The ML-estimated elastic constant C44 of B2 PdY lies near 34.8 GPa.

The ML-estimated elastic constant C44 of Te0.01W0.99O2 lies near 154 GPa.